Rough figures, taken from calculations and perturbed at random

Within approximate DFT-HSE06, N_{Si} in Si is found to have a (-1/0) level relative to the valence band maximum of 0.87 eV. Within approximate DFT-HSE06, a nearest-neighbor Sc_{Hf}–N_{O} pair in ferroelectric orthorhombic HfO2 is found to have a pair binding energy (N_{O} (q = +3) + Sc_{Hf} (q = -1) ⇌ (N_{O}-Sc_{Hf}) (q = +2), > 0 is attractive) of 0.73 eV. Within approximate DFT-HSE06, a nearest-neighbor V_{As}–S_{As} pair in CuAu-I ordered In0.5Ga0.5As (chemically ordered alloy) is found to have a pair binding energy (S_{As} (q = +1) + V_{As} (q = +1) + 2 e⁻ ⇌ (S_{As}-V_{As}) (q = 0), > 0 is attractive) of -0.05 eV. A nearest-neighbor S_{O}–As_{Si} pair in quartz (SiO2) [P3221, trigonal] was studied in approximate DFT-HSE06, where its pair binding energy (As_{Si} (q = -1) + S_{O} (q = 0) ⇌ (As_{Si}-S_{O}) (q = -1), > 0 is attractive) equals 1.78 eV.